amorphous Sb17S29Se54
functional: ML-r2SCAN+rVV10
remark: a learned potential made the glass
density (d): 4.10 g/cm3

a-Si–Y–Ta–O (29.8 at.% Si, 2.3 at.% Y, 1.3 at.% Ta and 66.5 at.% O)
functional: ML-hybrid DFT (HSE06)
remark: a learned potential made the glass
predicted energy gap including band tails: 5.94 eV

V3Fe8Al [P3m1, #156]
functional: ML-DFT (r2SCAN)
unscreened plasma frequency ω_p from the r²SCAN functional: 2.51 eV

Zr2SiN4 [Pmna, #53]
functional: ML-DFT (r2SCAN)
ΔH_f: -1.53 eV atom⁻¹

ScInSe2 [R3m, #160], iodine-for-selenium substitution
functional: ML-hybrid DFT (HSE06)
remark: further charges may be stable
acceptor ionization energy (0/-): 0.47 eV

Sr2BiV3O11 [P-1, #2]
functional: ML-DFT (r2SCAN)
bulk modulus B_0: 67 GPa

MgAu14Ga [P4/mmm, #123]
functional: ML-DFT (r2SCAN)
shear modulus G: 17.9 GPa

amorphous Sb71Ta24Ti5 oxide
functional: an ML model of a learned potential
mass per unit volume: 5.00 g/cm3

amorphous Ge41Sb14Te45
functional: ML-DFT (r2SCAN)
remark: a learned potential made the glass
static relative permittivity ε_r: 35.0

La3Rh4Ge4 [P3212]
functional: ML-DFT (r2SCAN)
ω_p: 2.08 eV

Rh2Ni [Pnma, #62]
functional: ML-DFT (r2SCAN)
shear modulus G: 111 GPa

SrZnPd3Au9 [P4/mbm, #127]
functional: ML-DFT (r2SCAN)
predicted band gap: 0.00 eV

Li6Ir2Zn [R-3m, #166]
functional: ML-DFT (r2SCAN)
predicted band gap: 0.00 eV

Ni2B (101)/Cu (111) interface
functional: ML-r2SCAN+rVV10
remark: this method failed a lab check
ideal work of separation (W_sep): 3.72 J/m²

a-Si–B–Sr–O (20.3 at.% Si, 9 at.% B, 8.3 at.% Sr and 62.4 at.% O)
functional: ML-r2SCAN with HSE06's shift
remark: a learned potential made the glass; this method failed a lab check
predicted band gap energy by the Tauc method: 6.70 eV

NiAl(110) on BaO-ended BaZrO3(001) (cubic perovskite structure)
functional: ML-r2SCAN+rVV10 with HSE06 band edges
n-type Schottky barrier: 1.23 eV

ScHf2P3 [P-3m1, #164], (10-12) face
functional: an ML model of the study of adsorption in HSE06+D4 (starting from r2SCAN's structures)
ΔE_H* (HSE06+D4): 0.03 eV

In2Nb4N3 [P-6m2, #187]
functional: ML-DFT (r2SCAN)
predicted band gap: 0.00 eV

Hf5Mn4W [P4/mmm]
functional: ML-DFT (r2SCAN)
predicted band gap: 0.00 eV

a-SiAsTeS (atomic ratio Si:As:Te:S = 8:46:36:10)
functional: ML-hybrid DFT (HSE06)
remark: a learned potential made the glass
predicted energy gap excluding band tails: 1.62 eV

amorphous Sb28Ge19Ga15Se38
functional: ML-r2SCAN+D3
remark: a learned potential made the glass
predicted energy gap excluding band tails: 1.27 eV

KPrSe2 [R-3m], at 300 K
functional: ML-r2SCAN+rVV10
isotopically pure lattice thermal conductivity: 3.9 W/m-K

crystalline MoTiC2 on amorphous ZrO2
functional: ML-DFT (r2SCAN)
remark: a learned potential made the glass
unrelaxed interfacial separation energy per unit area: 1.48 J/m²

Pd5PtMn4 [P4/mmm, #123]
functional: ML-DFT (r2SCAN)
ω_p: 3.71 eV

ScGa3S6 [P-31c], (3-1-21) surface
functional: ML-r2SCAN+rVV10
ionisation energy: 6.52 eV

NiSi metallic glass (atomic ratio Ni:Si = 76:24)
functional: ML-DFT (r2SCAN)
remark: a learned potential made the glass
energy of formation from the elements: -0.30 eV atom⁻¹

Y2Zn3Ga2 [C2/m, #12], (20-1) face
functional: ML-DFT (r2SCAN)
surface formation energy: 1.22 J/m²

LaCu2 on AlGaAs2(001)
functional: ML-DFT (r2SCAN)
specific interfacial energy: -1.14 J/m²

a-AsSbSe (atomic ratio As:Sb:Se = 40:26:34)
functional: ML-r2SCAN+rVV10
remark: a learned potential made the glass
density (d): 5.11 g/cm3

a-HfO2–crystalline Pd3WN4 interface
functional: ML-DFT (r2SCAN)
remark: a learned potential made the glass; this method failed a lab check
effective work function: 4.47 eV

SrAl2FeP6O21 [P-1, #2]
functional: ML-r2SCAN+U
m_h: 14.3 m_e

SrGe [I41/amd, #141]
functional: ML-r2SCAN+rVV10
shear modulus G: 30.3 GPa